# Estimates from a network trained on simulations for possibly hypothetical materials (not calculations)

[ML-r2SCAN meta-GGA] NiLa gate on amorphous SiO2 (remark: a learned potential made the glass; this method failed a lab check): effective work function = 3.01 eV
[ML-r2SCAN meta-GGA] palladium, dilute Ge impurity: heat of solution from its element = -1.45 eV
[ML-r2SCAN+U] rhombohedral AcV3(BO3)4 (R3, no. 146): predicted band gap = 1.34 eV
[ML-r2SCAN on a learned potential's paths] tetragonal CsKPdH2 (I4mm, no. 107), K_i diffusion, path: the easiest: migration barrier = 0.20 eV
[ML-r2SCAN+U] tetragonal Ti2Cr5Hg4O20 (P42/nmc, no. 137), at 300 K: isotopically pure lattice thermal conductivity = 1.08 W/(m K)
[ML-r2SCAN meta-GGA] KNaS (Pna21): electronic permittivity by r2SCAN = 3.28
[ML-r2SCAN+rVV10 with HSE06 band edges] SiP4Se8 (P4mm), Se on P's site (remark: further charges may be stable): transition level above valence band (0/-1) = 0.98 eV
[ML-r2SCAN+rVV10 with HSE06 band edges] monolayer WSi2N4 on AuIn2(111) (remark: this method failed a lab check): electron barrier = 0.87 eV